# Machine-learning estimates (not calculations)

film of K(110) on rock salt-structured ScN(001) by ML-r2SCAN+rVV10 (remark: this method failed a lab check) -> work of adhesion (at most twice the metal's surface energy) 0.252 J/m²
Ta(110) on Ti-ended Ti3SiC2(0001) (312 MAX structure) by ML-r2SCAN+rVV10 (remark: this method failed a lab check) -> work of adhesion (at most twice the metal's surface energy) 4.83 J/m²